Predictions of a model fitted to DFT:

Calculations on crystalline Ti3Hf on amorphous ZrO2 with 4.5 O/nm² between them with ML-DFT-r2SCAN (remark: a learned potential made the glass) yield a work of separation with slabs frozen at the interface geometry of 4.22 J m-2.
Calculations on crystalline CuPt on amorphous ZrO2 with 2 O/nm² between them with ML-DFT-r2SCAN (remark: a learned potential made the glass) yield a work of separation with slabs frozen at the interface geometry of 1.86 J m-2.